Crystal  Method  Remark  n-type barrier height [eV]
1L-MoTe2/Pt3Sn (111) interface  ML-r2SCAN+rVV10 with HSE06 band edges  this method failed a lab check  0.67
monolayer WSSe (S side down) on ZrC(100)  ML-r2SCAN+rVV10 with HSE06 band edges  this method failed a lab check  0.20
1L-h-BN/Pd (110) interface  ML-r2SCAN+rVV10 with HSE06 band edges  this method failed a lab check  2.69
1L-MoSi2N4/TiC (100) interface  ML-r2SCAN+rVV10 with HSE06 band edges  this method failed a lab check  0.77
monolayer h-BN on Mo(100)  ML-r2SCAN+rVV10 with HSE06 band edges  this method failed a lab check  1.91
1L-SnS/NiAl (110) interface  ML-r2SCAN+rVV10 with HSE06 band edges  this method failed a lab check  0.99
1L-WSi2N4/Re (10-10) interface  ML-r2SCAN+rVV10 with HSE06 band edges  this method failed a lab check  0.76
1L-PtSe2/PdTe2 interface  ML-r2SCAN+rVV10 with HSE06 band edges  this method failed a lab check  0.75
1L-SnSe2/Mg (0001) interface  ML-r2SCAN+rVV10 with HSE06 band edges  this method failed a lab check  0.09
1L-h-BN/Sc (0001) interface  ML-r2SCAN+rVV10 with HSE06 band edges  this method failed a lab check  1.57
1L-Bi2Te3/TiTe2 interface  ML-r2SCAN+rVV10 with HSE06 band edges  this method failed a lab check  -0.08
monolayer InSe on NbN(100)  ML-r2SCAN+rVV10 with HSE06 band edges  this method failed a lab check  0.27